Surrogate-model predictions

Task: estimate the ML-predicted HSE06 result for the N-Be pair (N_O–Be_Hf) in monoclinic HfO₂ in P2₁/c.
Answer: complex binding energy (positive = bound) for (Be_Hf–N_O)³⁺ formed from Be_Hf⁰ + N_O³⁺ 4.65 eV

Q: What does ML-estimated HSE06 give for the In-In pair (In_Si–In_C) in 4H-SiC?
A: The complex binding energy (positive = bound) for (In_C–In_Si)⁻ formed from In_C⁰ + In_Si⁻ is 0.22 eV.

Task: estimate the ML-predicted HSE06 result for the I-Fe pair (I_N–Fe_Ga) in α-GaN.
Answer: complex binding energy (positive = bound) for (Fe_Ga–I_N)⁺ formed from Fe_Ga⁻ + I_N²⁺ 1.73 eV

Task: estimate the surrogate HSE06 result for the Fe-vacancy pair (Feᵢ–V_Si) in diamond cubic Si.
Answer: complex binding energy (positive = bound) for (V_Si–Feᵢ)⁺ formed from V_Si⁰ + Feᵢ⁺ 1.51 eV

Task: estimate the surrogate HSE06 result for the Fe-Fe pair (Fe_Al–Fe_Al) in α-Al₂O₃ in R3̄c.
Answer: complex binding energy (positive = bound) for neutral defects 0.29 eV

Q: What does ML-HSE06 give for the H-Cu pair (Hᵢ–Cuᵢ) in diamond-cubic Ge?
A: The complex binding energy (positive = bound) for neutral defects is 1.52 eV.

Q: What does ML-estimated HSE06 give for the S-Be pair (S_O–Be_Zr) in monoclinic ZrO₂?
A: The complex binding energy (positive = bound) for (Be_Zr–S_O)²⁺ formed from Be_Zr⁰ + S_O²⁺ is 4.75 eV.

Task: estimate the ML-HSE06 result for the Lu-F pair (Lu_Ge–F_O) in rutile GeO₂ in P4₂/mnm.
Answer: complex binding energy (positive = bound) for neutral defects 4.06 eV

Q: What does surrogate HSE06 give for interstitial H next to interstitial Li in alpha-quartz SiO2 in P3221?
A: The complex binding energy (positive = bound) for neutral defects is 4.66 eV.

Task: estimate the estimated HSE06 result for Si on Sn's site next to a vacancy of O in rutile SnO2 in P42/mnm.
Answer: complex binding energy (positive = bound) for (Si_Sn–V_O)⁺ formed from Si_Sn⁰ + V_O⁺ 0.46 eV

Task: estimate the ML-predicted HSE06 result for the Be-Zn pair (Beᵢ–Zn_Al) in wurtzite AlN in P6₃mc.
Answer: complex binding energy (positive = bound) for EF at midgap 1.76 eV

Q: What does estimated HSE06 give for the H-S pair (Hᵢ–S_N) in β-Si₃N₄?
A: The complex binding energy (positive = bound) for (S_N–Hᵢ)²⁻ formed from S_N⁻ + Hᵢ⁻ is 0.15 eV.